Estimates, from a fitted model

# ML-estimated thermal conductivity [W/(m K)]; ML-estimated elastic modulus [gigapascals]; ML-estimated θ_D [K]; ML-estimated enthalpy of formation from the elements [eV/atom]; ML-estimated highest zone-center phonon frequency [meV]
Fe2GeTi is 19.6, 320, 570, -0.46, 37.0
LiAlS2 [Pna21] is 10.2, 60, 420, -1.51, 58.5
MoSe8Ta4 is 2.21, 110, 240, -0.89, 36.5
MnSbTi is 8.7, 130, 320, -0.43, 36.1
CdSnAg2 is 53, 53, 160, -0.04, 16.6
PbSe0.75S0.25 is 1.44, 68, 170, -0.50, 7.71
Ca0.2Sr0.8SnO3 is 2.89, 220, 520, -2.61, 94.4
Cu3H10O20V4Zn2 is 1.87, 77, 420, -1.57, 298
Sr3Ga0.9Al0.1Sb3 is 1.03, 52, 220, -0.97, 28.7
Ba6Cd3Co2EuMg3 is 1.49, 32, 150, -0.18, 26.4
Nb3Co0.905Ni0.1O6 is 2.93, 210, 490, -2.46, 92.1
LiGa12Bi7SeO28 is 2.31, 110, 350, -1.83, 107
AuGaO3 is 7.8, 130, 330, -1.08, 89.0
LaCd6Si3As6P3 is 1.49, 78, 260, -0.37, 54.3
BGdHO9P2Rb is 1.95, 90, 430, -2.77, 216
GeS6Al2Cd is 1.49, 55, 300, -0.99, 60.9